Source of all values: a machine-learned model estimating the named method's output, not calculations or measurements. Some random noise has been added.

The binding energy E_b for neutral defects (> 0 is attractive) that ML-HSE06 assigns to Bi on N's site next to interstitial Zn in BN (F-43m) is -0.74 eV.
For Te on As's site next to interstitial Ni in zinc-blende AlAs (F-43m), ML-HSE06 gives the E_bind (neutral defects, isolated defects minus complex) as 0.1 eV.
According to ML-HSE06, the E_bind (neutral defects, positive means attraction) for the Ta(Ga)-V(N) complex in wurtzite GaN (P63mc) equals about 1.0 eV.
As for the P_As–C_As center in cubic boron arsenide, the binding energy of the complex (> 0 is attractive) for neutral defects with ML-HSE06 comes out at about 0.5 eV.
In the case of Sb on In's site next to Sb on In's site in bixbyite In2O3 (Ia-3), the E_bind (neutral pair from neutral constituents, positive if bound) from ML-HSE06 is -0.4 eV.
Question: For the Ru<sub>i</sub>–Sc<sub>i</sub> center in rutile SnO<sub>2</sub>, what is the association energy for neutral defects (> 0 is attractive) in ML-HSE06? Answer: about -0.53 eV.
The ML-HSE06 result for the pairing energy (neutral defects, positive means attraction) of F on O's site next to interstitial Ni in rutile TiO2 (P42/mnm) is about -0.3 eV.
In the ML-HSE06 description of the complex formed by the hydrogen interstitial and antimony at the sulfur position ($\mathrm{H_{i}}$–$\mathrm{Sb_{S}}$) in zinc-blende ZnS, the binding energy (positive if they attract) (between neutral defects) is 3.30 eV.
In ML-HSE06, the pair binding energy (neutral charge states, negative if unbound) associated with tungsten disulfide monolayer containing substitutional lithium on the W site and the fluorine-on-S substitution as nearest neighbours is about 2.3 eV.
For Sr at the Si position paired with Sb at the N position (Sr(Si)–Sb(N)) in β-Si3N4 (P63/m), the binding energy (positive means attraction) for neutral pair from neutral constituents expected from ML-HSE06 is 6.6 eV.
[ML-HSE06] The binding energy of the complex (neutral defects, energy cost of separating the pair) for Al-site Ba neighboring Al-site Ag in 2H-AlN is about 0.3 eV.
Within the ML-HSE06 approximation, the binding energy (positive if they attract) (between neutral defects) for the Au–Se complex (Auᵢ–Se_N) in wurtzite GaN takes the value 1.4 eV.
With exchange and correlation described by ML-HSE06, the binding energy (positive if they attract) (between neutral defects) for Pd on Hf's site next to Se on O's site in HfO2 (Pca21) is 2.4 eV.
The ML-HSE06 value of the binding energy Eb (isolated defects minus complex) for neutral pair from neutral constituents for the complex formed by a Sc interstitial defect and a Na interstitial defect in cubic boron nitride (F-43m, #216) is 4.5 eV.
The table lists the ML-HSE06 binding energy (positive if they attract) (between neutral defects) for the O_C-H_i associate in 3C-SiC (F-43m) as 1.7 eV.
[ML-HSE06] The complex binding energy (isolated defects minus complex) for neutral defects for interstitial Ag next to interstitial C in CaF2 (Fm-3m) is 4.8 eV.
ML-HSE06 E_bind for neutral pair from neutral constituents (energy cost of separating the pair) for the (Al_i–Bi_As) defect complex in zinc-blende GaAs: 0.29 eV.
